The (001) surface of Ag2CdGeTe2Se2 (space group C2) (from the bulk band edges) was studied in ML-r2SCAN+rVV10, where its ionisation energy equals 5.19 eV. the (0001) trigonal Tl$_{2}$BaSnMo$_{2}$O$_{9}$ surface (space group P3m1, no. 156) was studied in ML-r²SCAN, where its surface energy per unit area equals 0.45 J m-2. Migration of the Ca interstitial in hexagonal CaPtSn (space group P6$_{3}$mc, no. 186) (path: the easiest) was studied in ML-r2SCAN on a learned potential's paths, where its E$_{mig}$ equals 0.61 eV. Within ML-r2SCAN+rVV10, non-crystalline (SiO$_{2}$)$_{0.784}$(Bi$_{2}$O$_{3}$)$_{0.136}$(HfO$_{2}$)$_{0.08}$ (remark: a learned potential made the glass) is found to have a formation energy per atom (E$_{form}$) of -2.69 eV atom⁻¹.